Machine-learning estimates, not calculations

With ML-r2SCAN, we obtain for chromium hopping between interstitial positions in CSi (P63mc) (4H, charge state +3) a migration barrier of 2.95 eV.